Surrogate-model predictions

TaIrTe₄ (001)/Nb₆C₅ (11-1) interface by estimated r²SCAN+rVV10 => work of separation 1.52 J/m²
TaSb₂ (20-1)/InAs (110) interface by estimated r²SCAN+rVV10 (remark: this method failed a lab check: work of separation) => work of separation 0.66 J/m²
SrP (10-10)/BaAgP (11-20) interface by estimated r²SCAN+rVV10 => work of separation 1.32 J/m²
Sr₂GeSe₄ (100)/ScTaO₄ (110) interface by estimated r²SCAN+rVV10 => work of separation 0.75 J/m²
Ca (110)/CaCd₂Sb₂ (0001) interface by estimated r²SCAN+rVV10 (remark: this method failed a lab check: work of separation) => work of separation 1.7 J/m²
P63/mmc Zr(10-11) on Pnma PrScO3(001) by estimated r²SCAN+rVV10 (remark: this method failed a lab check: work of separation) => work of separation 2.24 J/m²
P4/mmm TiAl(001) on Fm-3m BaO(100) by estimated r²SCAN+rVV10 (remark: this method failed a lab check: work of separation) => work of separation 1.79 J/m²
ThSe (100)/CuSbS₂ (001) interface by estimated r²SCAN+rVV10 (remark: this method failed a lab check: work of separation) => work of separation 2.01 J/m²
Nb₃Si (100)/MoGe₂ (101) interface by estimated r²SCAN+rVV10 => work of separation 3.65 J/m²
Zn (0001)/TaC (001) (rock salt structure) stack by estimated r²SCAN+rVV10 (remark: this method has passed no lab check, and failed one on pairs that react) => work of separation 1.44 J/m²
RbCaF₃ (110)/La₃TaO₇ (001) interface by estimated r²SCAN+rVV10 => work of separation 1.05 J/m²
KCl (100)/SiS₂ (010) interface by estimated r²SCAN+rVV10 => work of separation 0.16 J/m²
Fm-3m Cu(110) on R-3c Cr2O3(10-11) by estimated r²SCAN+rVV10 (remark: this method failed a lab check: work of separation) => work of separation 1.92 J/m²
LaCu₂ (10-10)/NaF (100) interface by estimated r²SCAN+rVV10 (remark: this method failed a lab check: work of separation) => work of separation 0.45 J/m²
monoclinic MoO₂ (010)/FeP₂ (001) interface by estimated r²SCAN+rVV10 (remark: this method failed a lab check: work of separation) => work of separation 2.05 J/m²
AgCoO₂ (0001)/AlGa₃N₄ (010) [wurtzite (11-20)] interface by estimated r²SCAN+rVV10 => work of separation 1.98 J/m²
MgGeP₂ (001)/In₄Se₃ (010) interface by estimated r²SCAN+rVV10 => work of separation 0.6 J/m²
P21/m ZrTe3(001) on Amm2 BaTiO3(100) by estimated r²SCAN+rVV10 (remark: this method failed a lab check: work of separation) => work of separation 0.47 J/m²
GdSb (100)/La₂O₂S (01-11) interface by estimated r²SCAN+rVV10 (remark: this method failed a lab check: work of separation) => work of separation 0.96 J/m²
Bi₂O₂S (021)/Ba₂NF (01-12) interface by estimated r²SCAN+rVV10 => work of separation 1.22 J/m²
PrPt₂ (110)/CsBr (110) interface by estimated r²SCAN+rVV10 (remark: this method failed a lab check: work of separation) => work of separation 0.7 J/m²
YAg (111)/Cr₃C (010) interface by estimated r²SCAN+rVV10 => work of separation 3.61 J/m²
Zn₂PN₃ (100)/SrMg₂Sb₂ (0001) interface by estimated r²SCAN+rVV10 => work of separation 1.1 J/m²
Pm-3m LiTl(111) on P3112 V6C5(0001) by estimated r²SCAN+rVV10 => work of separation 2.47 J/m²